# Machine-learning estimates

Formula	Method	Remark	Formation energy [eV per atom]
amorphous Bi2O3–Nb2O5–PbO–WO3 (64.3 mol% Bi2O3, 9.6 mol% Nb2O5, 15.7 mol% PbO, 10.4 mol% WO3)	ML-r2SCAN+rVV10	a learned potential made the glass	-1.61